Learned estimates of DFT results for known or invented materials.

Compound & Theory & Remark & Formation energy E$_f$ [eV per atom] \\
\hline
amorphous Si94Ca6 oxynitride with 43% N & ML-r2SCAN+rVV10 & a learned potential made the glass & -2.07 \\
Hf$_{0.53}$Ni$_{0.47}$ metallic glass (1.944 g/cm3) & ML-r2SCAN+rVV10 & a learned potential made the glass & -0.30 \\
amorphous Nb15Te85 & ML-r2SCAN+rVV10 & a learned potential made the glass & -0.06 \\
Fe$_{0.66}$Zr$_{0.2}$Si$_{0.14}$ metallic glass & ML-r2SCAN & a learned potential made the glass & -0.11 \\
amorphous W68Hf32 at 2.384 g/cm³ & ML-r2SCAN+rVV10 & a learned potential made the glass & 0.44 \\
a-Zr$_{12.7}$Ti$_{11.6}$La$_{10.9}$O$_{64.9}$ & ML-r2SCAN+rVV10 & a learned potential made the glass & -3.62 \\
amorphous Zr88Fe12 & ML-r2SCAN & a learned potential made the glass & 0.12 \\
a-Mg$_{0.67}$Nb$_{0.2}$La$_{0.13}$O$_{1.365}$ & ML-r2SCAN+rVV10 & a learned potential made the glass & -3.04 \\
amorphous Zr91N9 at 1.967 g/cm³ & ML-r2SCAN+rVV10 & a learned potential made the glass & -0.18 \\
a-In$_{0.53}$Si$_{0.37}$Ge$_{0.1}$O$_{1.735}$ & ML-r2SCAN+rVV10 & a learned potential made the glass & -2.23 \\
a-Si$_{0.37}$B$_{0.3}$Al$_{0.25}$Zn$_{0.08}$O$_{1.645}$ & ML-r2SCAN+rVV10 & a learned potential made the glass & -2.79 \\
a-Zn$_{0.06}$Se$_{0.62}$S$_{0.32}$ & ML-r2SCAN+rVV10 & a learned potential made the glass & 0.04 \\